Approximate values from a learned model for possibly hypothetical materials:

Within ML-r2SCAN+rVV10, YMg$_8$As$_6$ in R$\bar{3}$ is found to have a reflectance (λ = 550 nm) of 32 %. Within ML-r2SCAN, Ag$_6$Ni$_{16}$Ge$_7$ in Fm$\bar{3}$m is found to have a reflectance (λ = 550 nm) of 54 %. Within ML-r2SCAN+rVV10, KCoGa$_5$ in Cmcm is found to have a reflectance (λ = 550 nm) of 58 %. Y2CaZrP4 in P2/m was studied in ML-r2SCAN, where its reflectance (λ = 550 nm) equals 37 %. Mg$_4$Au$_2$In in R$\bar{3}$m was studied in ML-r2SCAN, where its reflectance (λ = 550 nm) equals 77 %. Within ML-r2SCAN, HfScCd$_3$Ag$_3$ in Pca2$_1$ is found to have a reflectance (λ = 550 nm) of 53 %. Within ML-r2SCAN, La10Ce5Ge8Pb5S12 in I4/mmm is found to have a reflectance (λ = 550 nm) of 36 %. MgPd$_7$Si$_2$ in I4/mmm was studied in ML-r2SCAN, where its reflectance (λ = 550 nm) equals 59 %.